Estimates from a network trained on simulations for possibly hypothetical materials (not simulated directly):

[ML-r2SCAN+rVV10] MoTe2(0001) [P63/mmc]/BAs(110) [F-43m] (remark: this method failed a lab check): ideal work of separation = 0.29 J/m2
[ML-r2SCAN+rVV10] Nb5N6(0001) [P63/mcm]/InP(110) [F-43m] (remark: this method failed a lab check): ideal work of separation = 1.64 J/m2
[an ML model of a dielectric-dependent hybrid with spin–orbit coupling] β-Al0.5Ga1.5O3/β-Al0.75In0.25GaO3 on β-Al1.25Ga0.75O3(001) (remark: this method failed a lab check): valence band offset of β-Al0.5Ga1.5O3 with respect to β-Al0.75In0.25GaO3 = -0.02 eV
[ML-r2SCAN+rVV10] (1 0 -1)-oriented Tc2Se3S surface [P-1]: ionization potential (IP) = 5.43 eV